Surrogate-model predictions

zinc-blende GaP in F-43m, Na at a site normally held by Ga next to the Ta-on-Ga substitution / ML-predicted HSE06 / binding energy (positive if they attract) (Na_Ga(-1) + Ta_Ga(+2) → Na_Ga–Ta_Ga(+1)): 0.98 eV
cubic Sc2O3, first-neighbour pair formed by substitutional Hf on the Sc site and W on the Sc sublattice / ML-predicted HSE06 / energy gain upon Hf_Sc(+1) + W_Sc(+2) → Hf_Sc–W_Sc(+3): -0.33 eV
bulk 2H-WS2, V_W vacancy beside Sb replacing a W atom / ML-HSE06 / fixed-charge binding energy for Sb_W(-1) + v_W(0) + h⁺ → Sb_W–v_W(0): 0.49 eV
α-Al2O3, As atom occupying an Al site next to an extra, interstitial Co atom / ML-estimated HSE06 / binding energy (attraction positive) for As_Al(+2) + Co_i(+1) → As_Al–Co_i(+3): -0.71 eV
3C-SiC in F-43m, Cl on C's site next to Sb on C's site / estimated HSE06 / pair binding energy (Cl_C(+1) + Sb_C(+1) + e⁻ → Cl_C–Sb_C(+1)): -0.13 eV
wurtzite AlN, substitutional Li on the Al site immediately neighbouring a single Cl interstitial / surrogate HSE06 / binding energy associated with Li_Al(+1) + Cl_i(+1) → Li_Al–Cl_i(+2): 1.43 eV
zinc-blende ZnTe, nearest-neighbor pair of an O interstitial and P on the Zn site / ML-estimated HSE06 / binding energy evaluated at mid-gap: 0.46 eV
InGaZnO4 in P2/m, 1NN complex of Sn occupying one Ga site with the Zr-on-Zn substitution, an ordered alloy / ML-estimated HSE06 / complex binding energy, Sn_Ga(+1) + Zr_Zn(+2) + 2 e⁻ → Sn_Ga–Zr_Zn(+1): -0.51 eV
β-Ga2O3, Sn occupying one Ga site adjacent to interstitial F / ML-predicted HSE06 / E_B (neutral): 3.43 eV
zinc-blende GaAs, Be-on-Ga substitution as a nearest neighbour of a single Re atom replacing Ga / ML-HSE06 / energy gain upon Be_Ga(-1) + Re_Ga(+2) → Be_Ga–Re_Ga(+1): 0.47 eV
α-SnO, Sc on the Sn sublattice and a single Li atom replacing Sn on neighbouring sites / ML-predicted HSE06 / binding energy (positive if they attract) (Fermi level at the valence band's top): 0.36 eV
rock-salt MgO, Cl on O's site next to interstitial H / estimated HSE06 / defect-pair binding energy for Cl_O(+1) + H_i(+1) → Cl_O–H_i(+2): -0.1 eV
α-quartz SiO2 in P3221, Sn substituting for Si paired with a Sr atom occupying a Si site / surrogate HSE06 / binding energy associated with Sn_Si(0) + Sr_Si(0) → Sn_Si–Sr_Si(0): 0.81 eV
wurtzite GaN in P63mc, Se_N substitutional defect in the first coordination shell of a single Ga vacancy / ML-predicted HSE06 / binding energy at E_F = the valence band's top: 1.57 eV
HfZrO4 in Pc, Ca_Hf-Sb_Zr pair, an ordered alloy / ML-estimated HSE06 / energy lowering upon pairing, Ca_Hf(-2) + Sb_Zr(-1) → Ca_Hf–Sb_Zr(-3): -0.06 eV
zircon (ZrSiO4), Nb on Si's site next to interstitial Cl / surrogate HSE06 / neutral complex dissociation energy: 1.98 eV
monoclinic HfO2, Hf on O's site next to interstitial Cr / ML-HSE06 / association energy for Hf_O(-1) + Cr_i(-1) → Hf_O–Cr_i(-2): 1.36 eV
zinc-blende SiGe, B on Ge's site next to F on Si's site, an ordered alloy / estimated HSE06 / E_B (neutral): 1.37 eV
wurtzite ZnO in P63mc, tellurium replacing an oxygen atom beside a lithium atom occupying a zinc site / estimated HSE06 / binding energy (positive if they attract) (Li_Zn(-1) + Te_O(0) → Li_Zn–Te_O(-1)): 0.35 eV
CaF2 in Fm-3m, Li_Ca-V_Ca complex / estimated HSE06 / binding energy, neutral complex from neutral partners: 1.05 eV
monoclinic ZrO2, Mg substituting for Zr next to the W_Zr substitutional defect / ML-HSE06 / complex binding energy, Mg_Zr(0) + W_Zr(+2) → Mg_Zr–W_Zr(+2): 0.32 eV
HfSiO4 in I41/amd, B substituting for Si as a nearest neighbour of the Sb_Hf substitutional defect / ML-estimated HSE06 / defect-pair binding energy for B_Si(-1) + Sb_Hf(-2) → B_Si–Sb_Hf(-3): -0.4 eV
bixbyite In2O3 in Ia-3, O interstitial adjacent to a single K interstitial / ML-estimated HSE06 / binding energy for K_i(+1) + O_i(-2) → K_i–O_i(-1): 1.2 eV
rhombohedral LaAlO3 in R-3c, Ga at a site normally held by La as a nearest neighbour of Nb on the Al sublattice / surrogate HSE06 / pair binding energy (Ga_La(-2) + Nb_Al(0) → Ga_La–Nb_Al(-2)): 0.69 eV